Estimates, from a fitted model

Columns: ML-estimated lattice thermal conductivity [W/(m K)]; ML-estimated melting point T_m [kelvins]; ML-estimated enthalpy of formation from the elements [eV/atom]
Co2CrGa3 | 4.25 1200 -0.24
Pr5Sc6Al13Ru5 | 5.2 1500 -0.60